Surrogate-model predictions

Task: estimate the ML-r²SCAN+rVV10 result for rock-salt TbAs (100) deposited on cubic LaB6 (111).
Answer: work of separation 1.1 J/m²

Q: What does ML-r²SCAN+rVV10 give for tetragonal BaCu2O2 (100) deposited on cubic CdS (110)?
A: The work of separation is 0.8 J/m².

Task: estimate the ML-r²SCAN+rVV10 result for Fm-3m Au(111) on Fm-3m Ag(100).
Answer: work of separation 2.3 J/m²

Task: estimate the ML-r²SCAN+rVV10 result for tetragonal FePt (001) deposited on orthorhombic PtSi (101).
Answer: work of separation 3.7 J/m²

Task: estimate the ML-r²SCAN+rVV10 result for pyrite-type RuSe2 (100) deposited on cubic Xe (100).
Answer: work of separation 0.3 J/m²

Task: estimate the ML-r²SCAN+rVV10 result for α-W (111) deposited on cubic LaRu2 (111).
Answer: work of separation 4 J/m²

Task: estimate the ML-r²SCAN+rVV10 result for Cmcm YSi(111) on Pm-3m NbIr3(100).
Answer: work of separation 4.7 J/m²

Q: What does ML-r²SCAN+rVV10 give for monoclinic TaSe3 (001) deposited on fcc Ac (111)?
A: The work of separation is 2 J/m².

Q: What does ML-r²SCAN+rVV10 give for α-Al (111) deposited on rhombohedral LaAlO3 (0001) (remark: this method failed a lab check: work of separation)?
A: The work of separation is 1.3 J/m².

Task: estimate the ML-r²SCAN+rVV10 result for Zr (0001)/Li2CO3 (001) (zabuyelite type) (remark: this method failed a lab check: a work of adhesion's change between two substrates).
Answer: work of separation 0.6 J/m²

Q: What does ML-r²SCAN+rVV10 give for MAX-phase V2GaC (0001) deposited on monoclinic Nb2O5 (001) (remark: this method failed a lab check: work of separation)?
A: The work of separation is 2.9 J/m².

Task: estimate the ML-r²SCAN+rVV10 result for monoclinic Bi2In4S9 (100) deposited on tetragonal SrTiN2 (001).
Answer: work of separation 0.6 J/m²

Task: estimate the ML-r²SCAN+rVV10 result for Re (0001)/ZrC (110) (rock salt type) (remark: this method has passed no lab check, and failed one on pairs that react).
Answer: work of separation 4.9 J/m²

Q: What does ML-r²SCAN+rVV10 give for hexagonal TaB2 (10-11) deposited on tetragonal InPS4 (100) (remark: this method failed a lab check: work of separation)?
A: The work of separation is 1.2 J/m².

Q: What does ML-r²SCAN+rVV10 give for Fm-3m TaN(100) on P4/mmm NbRu(101)?
A: The work of separation is 4.1 J/m².

Task: estimate the ML-r²SCAN+rVV10 result for rosiaite-type PbSb2O6 (10-11) deposited on tetragonal KAgO (110).
Answer: work of separation 1.1 J/m²

Task: estimate the ML-r²SCAN+rVV10 result for C40 NbGe2 (10-11) deposited on orthorhombic Ag2BaSnS4 (100) (remark: this method failed a lab check: work of separation).
Answer: work of separation 1.4 J/m²

Task: estimate the ML-r²SCAN+rVV10 result for orthorhombic Ir2Si (001) deposited on orthorhombic Ta5B6 (010).
Answer: work of separation 5.3 J/m²

Q: What does ML-r²SCAN+rVV10 give for cubic Ir3Ge7 (100) deposited on orthorhombic RuSb2 (010) (remark: this method failed a lab check: work of separation)?
A: The work of separation is 2.3 J/m².

Task: estimate the ML-r²SCAN+rVV10 result for Sb (0001)/Ni2B (101) (CuAl2 type) (remark: this method has passed no lab check, and failed one on pairs that react).
Answer: work of separation 1.9 J/m²

Task: estimate the ML-r²SCAN+rVV10 result for Cmcm YSi(111) on Cmcm TiSi2(001).
Answer: work of separation 2.2 J/m²

Task: estimate the ML-r²SCAN+rVV10 result for Fm-3m NbN(100) on Fm-3m ScS(100).
Answer: work of separation 0.9 J/m²

Task: estimate the ML-r²SCAN+rVV10 result for bcc V (110) deposited on η′-Cu6Sn5 (110).
Answer: work of separation 3.3 J/m²

Task: estimate the ML-r²SCAN+rVV10 result for hexagonal MgB2 (0001) deposited on hexagonal AlB2 (0001).
Answer: work of separation 5.1 J/m²